Predictions of a model fitted to DFT for known or invented materials:

formula, symmetry, system, functional, energy of formation [eV]
Cd2CuGaS4, #121, "neutral copper vacancy defect (VCu), Cu-rich", ML-r2SCAN, 0.8